Estimates for ideal, clean interfaces

| Crystal | Method | Remark | Work of separation [J/m²] |
|---|---|---|---|
| HfC(100) (Fm-3m) grown on RbPrSe2(10-11) (R-3m) | ML-r2SCAN+rVV10 | this method failed a lab check: work of separation | 0.37 |
| Ti3AlN(100) (Pm-3m) grown on Na(110) (Im-3m) | ML-r2SCAN+rVV10 | - | 1.02 |
| P4/mmm CoPt(101) on I-42m Cu2ZnSiTe4(110) | ML-r2SCAN+rVV10 | this method failed a lab check: work of separation | 1.52 |
| ZrRh3(111) (Pm-3m) grown on Ca3Ti2O7(110) (Cmc21) | ML-r2SCAN+rVV10 | this method failed a lab check: work of separation | 1.75 |
| P63/mmc Ti3SiC2(0001) on P63/mmc Be(0001) | ML-r2SCAN+rVV10 | - | 4.36 |
| NdGa2(0001) (P6/mmm) grown on Nb2AlC(0001) (P63/mmc) | ML-r2SCAN+rVV10 | - | 3.65 |
| Ta2Se3(10-1) (P21/m) grown on Ta(110) (Im-3m) | ML-r2SCAN+rVV10 | - | 2.03 |
| NbPd3(112) (I4/mmm) grown on TbZn(110) (Pm-3m) | ML-r2SCAN+rVV10 | - | 3.29 |
| Nb4N5(100) (I4/m) grown on TiSe(10-10) (P63/mmc) | ML-r2SCAN+rVV10 | - | 1.64 |
| Au(111) coating on Ti-terminated Mn5Si3-type Ti5Si3(10−11) | ML-r2SCAN+rVV10 | this method has passed no lab check, and failed one on pairs that react | 3.2 |
| LaRu2(110) (Fd-3m) grown on NbGa3(001) (I4/mmm) | ML-r2SCAN+rVV10 | - | 3.39 |
| NbN(10-10) (P-6m2) grown on ZnGa2O4(110) (Fd-3m) | ML-r2SCAN+rVV10 | this method failed a lab check: work of separation | 1.16 |
| Ga(010) coating on MnP-type NiGe(210) | ML-r2SCAN+rVV10 | this method has passed no lab check, and failed one on pairs that react | 1.89 |
| Co2AlSi2(0001) (P-3m1) grown on Ti4O5(100) (I4/m) | ML-r2SCAN+rVV10 | - | 2.52 |
| AuSn(10-10) (P63/mmc) grown on Cr2AlC(10-10) (P63/mmc) | ML-r2SCAN+rVV10 | - | 1.52 |
| HfTe3(001) (P21/m) grown on Ta(110) (Im-3m) | ML-r2SCAN+rVV10 | - | 2.4 |